Learned estimates of DFT results for real and hypothetical materials:

Calculations on amorphous La14Se71S15 with ML-r2SCAN with HSE06's shift (remark: a learned potential made the glass; this method failed a lab check) yield a predicted Tauc band gap of 1.6 eV.
Calculations on amorphous 40ZrO2–32TiO2–14.3Y2O3–13.7HfO2 (mol%) with ML-r2SCAN with HSE06's shift (remark: a learned potential made the glass; this method failed a lab check) yield a predicted Tauc band gap of 4.4 eV.
With ML-r2SCAN with HSE06's shift, we obtain for amorphous Ge21In27S28Te24 (remark: a learned potential made the glass; this method failed a lab check) a predicted Tauc band gap of 0.7 eV.
With ML-r2SCAN with HSE06's shift, we obtain for amorphous 80HfO2–16SrO–4BaO (mol%) (remark: a learned potential made the glass; this method failed a lab check) a predicted Tauc band gap of 5.5 eV.
With ML-r2SCAN with HSE06's shift, we obtain for amorphous 58La2O3–26Nb2O5–16Al2O3 (mol%) (remark: a learned potential made the glass; this method failed a lab check) a predicted Tauc band gap of 4.8 eV.
With ML-r2SCAN with HSE06's shift, we obtain for amorphous Ge24Si20S56 (remark: a learned potential made the glass; this method failed a lab check) a predicted Tauc band gap of 1.7 eV.
With ML-r2SCAN with HSE06's shift, we obtain for amorphous 33.3Al2O3–60SiO2–6.7ZrO2 (mol%) (remark: a learned potential made the glass; this method failed a lab check) a predicted Tauc band gap of 5.9 eV.
Calculations on amorphous 81.7SiO2–18.3Sc2O3 (mol%) with ML-r2SCAN with HSE06's shift (remark: a learned potential made the glass; this method failed a lab check) yield a predicted Tauc band gap of 6.2 eV.